Estimates, from a fitted model

For each compound: ML-estimated formation enthalpy [eV per atom]; ML-estimated bulk modulus [GPa]; ML-estimated highest phonon frequency [cm-1]; ML-estimated Debye temperature [K]
Gd3NbTl3Fe3Se13: -1.02, 38.2, 280, 173
CdC4Br6N12: 0.29, 11.5, 2366, 167
MgH6MoO7: -1.55, 32.6, 2946, 377
Y3BiO6 [Cmmm, #65]: -3.19, 123, 652, 391
K4SiWO7: -2.46, 43.5, 1065, 299
Ca2Mn3Ir2O9: -1.99, 147, 649, 383
Pd5Fe19: -0.02, 149, 283, 368
BaBi2O4: -1.80, 26.2, 641, 184